{"compound": "orthorhombic Ge₃Te₂S", "space_group": "Immm, #71", "method": "ML-r2SCAN+rVV10", "DOS at E_F [per eV per atom]": 0.008}
{"compound": "trigonal HfNiAuAg", "space_group": "P3̄m1, #164", "method": "ML-r2SCAN", "DOS at E_F [per eV per atom]": 0.49}
{"compound": "monoclinic Sc₃Ni₂Pd₂Si₄", "space_group": "Pm, #6", "method": "ML-r2SCAN", "DOS at E_F [per eV per atom]": 0.40}
{"compound": "tetragonal Y₄Mg₃Rh", "space_group": "P4/mmm, #123", "method": "ML-r2SCAN", "DOS at E_F [per eV per atom]": 0.8}
{"compound": "orthorhombic CrRhAs₂", "space_group": "Pmn2₁, #31", "method": "ML-r2SCAN", "DOS at E_F [per eV per atom]": 0.38}
{"compound": "monoclinic Y₂HfSi₄Pt₉", "space_group": "Cm, #8", "method": "ML-r2SCAN", "DOS at E_F [per eV per atom]": 0.34}
{"compound": "monoclinic Y₄Fe₁₁Si₁₉Ni₆", "space_group": "Cm, #8", "method": "ML-r2SCAN", "DOS at E_F [per eV per atom]": 0.25}
{"compound": "cubic LaMg₁₆Al₁₂", "space_group": "I4̄3m, #217", "method": "ML-r2SCAN", "DOS at E_F [per eV per atom]": 0.36}
{"compound": "orthorhombic Ba₂LaCu₃", "space_group": "Cmmm, #65", "method": "ML-r2SCAN", "DOS at E_F [per eV per atom]": 0.8}
{"compound": "cubic Al₃B₄W₃", "space_group": "Pm3̄n, #223", "method": "ML-r2SCAN", "DOS at E_F [per eV per atom]": 0.36}
{"compound": "orthorhombic Ba₃Ga₄Sn₄", "space_group": "Immm, #71", "method": "ML-r2SCAN", "DOS at E_F [per eV per atom]": 0.34}
{"compound": "monoclinic RhSZn", "space_group": "P2₁/c, #14", "method": "ML-r2SCAN", "DOS at E_F [per eV per atom]": 0.19}
{"compound": "orthorhombic ThMgFeHg₃", "space_group": "Pnma, #62", "method": "ML-r2SCAN", "DOS at E_F [per eV per atom]": 0.51}
{"compound": "tetragonal TiNiAl₂", "space_group": "I4/mmm, #139", "method": "ML-r2SCAN", "DOS at E_F [per eV per atom]": 0.52}
{"compound": "tetragonal Ba₂Ni₃RhP₄", "space_group": "P4̄m2, #115", "method": "ML-r2SCAN", "DOS at E_F [per eV per atom]": 0.64}
{"compound": "CaZn2Ga2", "space_group": "I4/mmm", "method": "ML-r2SCAN", "DOS at E_F [per eV per atom]": 0.32}
{"compound": "MnOS", "space_group": "P3m1", "method": "ML-r2SCAN+rVV10", "DOS at E_F [per eV per atom]": 0.17}
{"compound": "monoclinic Ca₃Dy₂ScTe₆", "space_group": "C2/m, #12", "method": "ML-r2SCAN+rVV10", "DOS at E_F [per eV per atom]": 0.47}
{"compound": "Sc2NiGa2", "space_group": "P4/mbm", "method": "ML-r2SCAN", "DOS at E_F [per eV per atom]": 0.59}
{"compound": "rhombohedral Sr₂Mg₃Sn", "space_group": "R3̄m, #166", "method": "ML-r2SCAN", "DOS at E_F [per eV per atom]": 0.53}
{"compound": "orthorhombic Mg₃Rh₃Ga₂", "space_group": "Immm, #71", "method": "ML-r2SCAN", "DOS at E_F [per eV per atom]": 0.26}
{"compound": "orthorhombic Ca₁₀Ga₃Bi₃", "space_group": "Pmm2, #25", "method": "ML-r2SCAN", "DOS at E_F [per eV per atom]": 0.30}
{"compound": "LaNiV6", "space_group": "P4/mmm", "method": "ML-r2SCAN", "DOS at E_F [per eV per atom]": 0.9}
{"compound": "tetragonal Y₃MgZn₂", "space_group": "P4/mmm, #123", "method": "ML-r2SCAN", "DOS at E_F [per eV per atom]": 0.9}